Estimated by a model fitted to DFT

{"compound": "polar orthorhombic HfO2", "system": "extra, interstitial chromium atom beside molybdenum on the hafnium site", "method": "estimated HSE06", "binding energy, neutral complex from neutral partners [eV]": 0.72}
{"compound": "alpha-quartz SiO2", "system": "Zn on Si's site next to a vacancy of Si", "method": "ML-predicted HSE06", "complex binding energy for total charge -6 [eV]": -2.85}
{"compound": "4H-SiC", "system": "B_C-F_Si pair", "method": "ML-HSE06", "energy gain upon B_C(0) + F_Si(+2) → B_C–F_Si(+2) [eV]": 3.15}